Rough figures, taken from calculations and perturbed at random.

The W_sep obtained with approximate r2SCAN+rVV10 for Ba4As2O (110) (I4/mmm) deposited on Sr3GaN3 (10-11) (P63/m) is 1.11 J m⁻².
The VBO (ZrS2 relative to PtTeS) obtained with approximate r2SCAN+rVV10 with HSE06 band edges for PtTeS on ZrS2 (remark: this method failed a lab check: barrier for holes) is about -0.42 eV.
The approximate HSE06 with spin–orbit coupling prediction for the CBO (MgSe0.6875Te0.3125 relative to Zn0.75Cd0.25Te) of the ZnCdTe (75% Zn)/MgSeTe (31.25% Te) heterojunction, pseudomorphic on GaSb(001) is about 0.01 eV.
[approximate r2SCAN+rVV10] The unrelaxed interfacial cleavage energy for a Ti (10-10) contact to monolayer GaTe (remark: the sheet didn't stay whole) is about 4.2 J m⁻².
Approximate DFT-HSE06 | Si0.5Ge0.5 on (111) Si with Ga substitution for either Ge or Si at the interface (1.95×10¹⁴ cm⁻²) (remark: the alloy is an ordered stand-in) | bulk-to-interface segregation energy ΔE_seg (Si0.5Ge0.5 bulk reference) | 0.00 eV
For the (2+/−) thermodynamic transition level above the valence band edge of a N–Al defect pair (N_O–Al_La) in hexagonal lanthanum oxide (P-3m1, trigonal), approximate DFT-HSE06 yields 2.72 eV.
For Pm-3m LaMg(100) on R-3m Sr2NI(10-11) (remark: this method failed a lab check: work of separation), approximate r2SCAN+rVV10 gives the W_sep as about 0.5 J m⁻².
The approximate r2SCAN+rVV10 data give the W_sep for Mo3B2 (100) (P4/mbm) deposited on MnF2 (101) (P42/mnm) (remark: this method failed a lab check: work of separation) as about 1.33 J m⁻².
Based on approximate DFT-r2SCAN, the migration barrier for 3D percolation for vacancy-mediated Pt diffusion on the Ti sublattice in rock-salt titanium nitride (Fm-3m, cubic) is estimated at about 3.70 eV.
The work of separation with slabs frozen at the interface geometry that approximate DFT-r2SCAN assigns to Re on amorphous SiO2 (remark: a learned potential made the glass) is about 1.04 J m⁻².
The table lists the approximate HSE06 with spin–orbit coupling CBO (MgSe relative to AlAs0.6875Sb0.3125) for the AlAsSb (31.25% Sb)/MgSe heterojunction, pseudomorphic on InP(110) (remark: this method failed a lab check: barrier for electrons) as about -0.2 eV.
Note that the approximate DFT-HSE06 (0/2−) thermodynamic transition level above the valence band edge for a Si–Ge defect pair (Si_La–Ge_La) in hexagonal lanthanum oxide (P-3m1, trigonal) is about 3.94 eV.
Here the VBO (GaSb relative to In0.125Al0.125Ga0.75As0.5Sb0.5) for the GaSb/In0.125Al0.125Ga0.75As0.5Sb0.5 heterojunction, pseudomorphic on InP0.875Sb0.125(001) is given by approximate HSE06 with spin–orbit coupling as about 0.55 eV.
The approximate DFT-r2SCAN data give the (4+/0) thermodynamic transition level above the valence band edge for C on Al's site next to N on O's site in alpha-Al2O3 (R-3c) (remark: C_Al–N_O(+4) has rearranged away from the named sites) as 0.33 eV.
Approximate DFT-r2SCAN | crystalline Y on amorphous Al2O3 with 2 O/nm² between them (remark: a learned potential made the glass) | work of separation with slabs frozen at the interface geometry | about 5.08 J m⁻²
